At the ML-HSE06 on a learned potential's paths level, Mn migration by the interstitial mechanism in MnSiAs2O6 (space group P-1) (charge: 1, path: the easiest) shows a diffusion barrier of 1.2 eV. At the ML-r2SCAN+rVV10 on a learned potential's paths level, F_i migration in Ce1 F2 K2 Se4 Th1 (space group P2_1/m) (ion charge: -1, path: the easiest) shows a diffusion barrier of 0.6 eV. At the ML-r2SCAN on a learned potential's paths level, vacancy-mediated tin self-diffusion in N2 Sn1 Ti3 (space group P6_3/mmc) (path: the easiest) shows a diffusion barrier of 0.7 eV. At the ML-HSE06 on a learned potential's paths level, S migration by the vacancy mechanism in GeS (space group Pnma) (charge: -2, path: the easiest) shows a diffusion barrier of 0.7 eV. At the ML-r2SCAN+rVV10 on a learned potential's paths level, Se migration by the vacancy mechanism in Zn5Te4Se (space group I-4) (charge: -2, path: the easiest) shows a diffusion barrier of 2.0 eV. According to ML-r2SCAN+rVV10 on a learned potential's paths, Cu_i migration in Cu1 Dy1 Sr1 Te3 (space group Cmcm) (ion charge: 1, path: the easiest) has a diffusion barrier of 0.6 eV. At the ML-HSE06 on a learned potential's paths level, vacancy-mediated lithium self-diffusion in Li5 Mn5 O12 (space group C2/m) (ion charge: 2, path: the easiest) shows a diffusion barrier of 0.7 eV. According to ML-r2SCAN on a learned potential's paths, vacancy-mediated nitrogen self-diffusion in Al1 N1 S2 Ti1 (space group Pmmn) (path: the easiest) has a diffusion barrier of 1.6 eV. According to ML-r2SCAN on a learned potential's paths, Al migration by the vacancy mechanism in Tb3Al5Ni4Ge5 (space group I4/mcm) (path: the easiest) has a diffusion barrier of 1.0 eV. At the ML-r2SCAN on a learned potential's paths level, Br migration by the vacancy mechanism in ZrBr2 (space group Cmcm) (path: the easiest) shows a diffusion barrier of 1.0 eV. According to ML-HSE06 on a learned potential's paths, O_i migration in B1 Be1 Ga1 O4 (space group I2_12_12_1) (ion charge: 1, path: the easiest) has a diffusion barrier of 0.6 eV. At the ML-r2SCAN on a learned potential's paths level, vacancy-mediated zinc self-diffusion in Fe2 P2 Zn1 (space group I4/mmm) (path: the easiest) shows a diffusion barrier of 1.0 eV. At the ML-r2SCAN on a learned potential's paths level, vacancy-mediated hydrogen self-diffusion in C7H6O3S (space group P2_1/c) (ion charge: 3, path: the easiest) shows a diffusion barrier of 0.7 eV. According to ML-r2SCAN on a learned potential's paths, Ag migration by the interstitial mechanism in AgAlW2O8 (space group C2/m) (charge: 1, path: the easiest) has a diffusion barrier of 0.7 eV. According to ML-r2SCAN+U on a learned potential's paths, vacancy-mediated nickel self-diffusion in Gd2 Ni2 O5 (space group Pnma) (ion charge: 2, path: the easiest) has a diffusion barrier of 1.8 eV. According to ML-r2SCAN on a learned potential's paths, vacancy-mediated aluminum self-diffusion in Al8 Si7 Zr1 (space group R-3m) (path: the easiest) has a diffusion barrier of 0.6 eV. At the ML-r2SCAN on a learned potential's paths level, La migration by the vacancy mechanism in La5Ga3 (space group C2/m) (path: the easiest) shows a diffusion barrier of 0.5 eV. At the ML-r2SCAN on a learned potential's paths level, O_i migration in LaCoO3 (lanthanum cobaltate) (space group P-1) (ion charge: -2, path: the easiest) shows a diffusion barrier of 0.9 eV. At the ML-r2SCAN on a learned potential's paths level, H migration by the vacancy mechanism in La(HF)(BF4)2F (space group P21/m) (charge: 1, path: the easiest) shows a diffusion barrier of 1.4 eV. According to ML-HSE06 on a learned potential's paths, Hg_i migration in Cd3 Hg1 Te4 (space group P-43m) (ion charge: 2, path: the easiest) has a diffusion barrier of 0.6 eV. At the ML-r2SCAN on a learned potential's paths level, vacancy-mediated barium self-diffusion in Ba3 K2 Mg2 O6 (space group Fm-3m) (ion charge: 2, path: the easiest) shows a diffusion barrier of 1.3 eV. At the ML-r2SCAN+rVV10 on a learned potential's paths level, vacancy-mediated tellurium self-diffusion in Hf5 Te6 (space group P-3m1) (path: the easiest) shows a diffusion barrier of 1.9 eV. According to ML-HSE06 on a learned potential's paths, B_i migration in Al1 B1 Mo1 O9 Pr2 (space group P-1) (ion charge: 1, path: the easiest) has a diffusion barrier of 1.0 eV. At the ML-r2SCAN+rVV10 on a learned potential's paths level, Pb_i migration in PbO (plumbous oxide) (space group Fm-3m) (ion charge: 2, path: the easiest) shows a diffusion barrier of 0.2 eV. At the ML-r2SCAN+U on a learned potential's paths level, vacancy-mediated calcium self-diffusion in Ca1 O8 Pd4 (space group R-3m) (ion charge: 2, path: the easiest) shows a diffusion barrier of 1.3 eV. According to ML-HSE06 on a learned potential's paths, vacancy-mediated oxygen self-diffusion in La2O3 (lanthanum sesquioxide) (space group Ia-3) (ion charge: -2, path: the easiest) has a diffusion barrier of 0.7 eV. At the ML-r2SCAN on a learned potential's paths level, vacancy-mediated molybdenum self-diffusion in Ba1 Mg1 Mo1 O5 (space group P6_3/mmc) (ion charge: 2, path: the easiest) shows a diffusion barrier of 2.2 eV. At the ML-r2SCAN on a learned potential's paths level, vacancy-mediated fluorine self-diffusion in Cl1 F6 La1 Ti1 (space group P4/nmm) (ion charge: 1, path: the easiest) shows a diffusion barrier of 0.3 eV. According to ML-r2SCAN on a learned potential's paths, vacancy-mediated chlorine self-diffusion in Br1 Cl1 Ge4 O16 Y6 (space group P-1) (ion charge: -1, path: the easiest) has a diffusion barrier of 1.3 eV. According to ML-r2SCAN on a learned potential's paths, Zn_i migration in Ni1 Y2 Zn10 (space group Cmcm) (path: the easiest) has a diffusion barrier of 0.2 eV. At the ML-r2SCAN+rVV10 on a learned potential's paths level, vacancy-mediated sulfur self-diffusion in Ag1 S4 Sn1 Y1 (space group Imma) (ion charge: -2, path: the easiest) shows a diffusion barrier of 0.7 eV. According to ML-r2SCAN on a learned potential's paths, vacancy-mediated indium self-diffusion in In3 Ni1 Sr2 (space group Pmm2) (path: the easiest) has a diffusion barrier of 0.7 eV.